This document contains no calculations or measurements, only machine-learned estimates of what each named method would give. Some random noise has been added.

The ML-predicted r2SCAN value of the interfacial dopant segregation energy for As substituting for Si placed at the a-Zr₀.₆Tm₀.₄O₁.₅₄N₀.₁₇-on-Si(001) interface (remark: an idealized interface; a learned potential made the glass) is -1.1 eV.
Checked the ML-predicted r2SCAN bulk-to-interface transfer energy (dopant energy at the best interface site minus that in the semiconductor) for the TiAl/Si(111) interface with Ru at an interstitial site (remark: an idealized interface) and got -2.1 eV.
For the interfacial segregation energy for interstitial vanadium at the interface that Si(001) forms with a-Nb₂O₅ (remark: an idealized interface; a learned potential made the glass), the ML-predicted r2SCAN value is -0.19 eV.
The ML-predicted r2SCAN data give the bulk-to-interface segregation energy for one Co atom in an interstitial position at the plane of contact between Bi and Ge(001) (remark: an idealized interface) as -0.59 eV.
For a single Ti interstitial where Sb (arsenic type) meets Ge(110) (remark: an idealized interface), the ML-predicted r2SCAN segregation energy (energy change on moving the dopant from inside the semiconductor to its most stable interface site) is -1.12 eV.
Using ML-predicted r2SCAN, we find that the interface segregation energy for an interface between Pt₂Ge and Si(001) containing substitutional B (remark: an idealized interface) is -0.30 eV.
For reference, the ML-predicted r2SCAN best-site segregation energy (interface minus semiconductor interior) for the Hf_i defect in the interfacial region of a-Y₂Zr₂O₇/Si₃Ge(001) (remark: an idealized interface; a learned potential made the glass) is -2.4 eV.
If you need the interface segregation energy (lowest-energy interface site minus semiconductor bulk site) for the Y₂Au/Ge(001) interface with the Ta_i defect (remark: an idealized interface), ML-predicted r2SCAN gives -2.6 eV.
In this work, the segregation energy (dopant energy at the best interface site minus that inside the semiconductor) for an extra Cu atom between lattice sites at the interface between IrSn₂ and Si(110) (remark: an idealized interface) at the ML-predicted r2SCAN level is -1.6 eV.
In ML-predicted r2SCAN, the dopant segregation energy (best interface site relative to the semiconductor interior, negative if the interface is preferred) associated with a single vanadium interstitial at an interface site in the Cd/Si(001) stack (remark: an idealized interface) is -1.4 eV.
In the ML-predicted r2SCAN description of an interstitial Nb atom at the interface of Si(001) with an overlayer of Ir (remark: an idealized interface), the segregation energy per dopant atom is -2.3 eV.
Next is the Zn_i defect at the Ge(001) face beneath a layer of Sn (remark: an idealized interface), where ML-predicted r2SCAN puts the best-site segregation energy at about -2.0 eV.
The table lists the ML-predicted r2SCAN segregation energy (negative when the best interface site is more stable than a site inside the semiconductor) for one Al atom in an interstitial position at the plane of contact between Cr (bcc) and Si(001) (remark: an idealized interface) as -2.9 eV.
ML-predicted r2SCAN predicts the segregation energy per dopant atom for Bi substituting for Ge located at the Ge(001)/HfGe₂ boundary (remark: an idealized interface) to be -1.0 eV.
